ML estimates for known or invented materials:

A (3 1 -1) slab of CoNbO6Zn2 (P21) (from the bulk band edges) was studied in ML-HSE, where its ionization energy equals 8.07 eV.
A (1 0 1) slab of BaGeO8P2 (C2/m) (from the bulk band edges) was studied in ML-r²SCAN, where its ionization energy equals 7.91 eV.
Within ML-r2SCAN+rVV10, a (1 0 0) slab of InSbTe3 (Pnma) (from the bulk band edges) is found to have an ionization energy of 5.21 eV.
A (1 1 3) slab of BrGd2IO2 (P4mm) (from the bulk band edges) was studied in ML-HSE, where its ionization energy equals 6.69 eV.
A (1 0 1) slab of Ge3MoO9 (P1) (from the bulk band edges) was studied in ML-r²SCAN, where its ionization energy equals 8.70 eV.
Within ML-HSE, a (10-14) slab of SiTe4Y2 (R-3m) (from the bulk band edges) is found to have an ionization energy of 5.13 eV.
A (1 1 0) slab of O3PRb3 (I4cm) (from the bulk band edges) was studied in ML-HSE, where its ionization energy equals 2.49 eV.
A (0 0 1) slab of As2F12Zn (P-1) (from the bulk band edges) was studied in ML-HSE, where its ionization energy equals 12.06 eV.